Surrogate-model predictions for real and hypothetical materials (not calculations)

When RhHfTaF (space group Pmmm, no. 47) is calculated with ML-r2SCAN, the elastic constant C12 is 149 GPa.
When Ga₅Pt₂Mg₄ (space group P2/m, no. 10) is calculated with ML-r2SCAN, the elastic constant C12 is 53 GPa.
We ran ML-r2SCAN on NbY₂LiO₆ (space group P2₁/c, no. 14) and found that its elastic constant C12 is 89 GPa.
We ran ML-r2SCAN on InAu₃Mg₂Ac₃ (space group Amm2, no. 38) and found that its elastic constant C12 is 51 GPa.
When PdIrNi₁₀Sr (space group P3, no. 143) is calculated with ML-r2SCAN, the elastic constant C12 is 111 GPa.
We ran ML-r²SCAN+U on ZrMn₃Ba₄O₁₂ (space group R3̄m, no. 166) and found that its elastic constant C12 is 83 GPa.
When ZnCo₃ (space group I4/mmm, no. 139) is calculated with ML-r2SCAN, the elastic constant C12 is 160 GPa.
When Rh₃Gd₂Si (space group R3̄m, no. 166) is calculated with ML-r2SCAN, the elastic constant C12 is 80 GPa.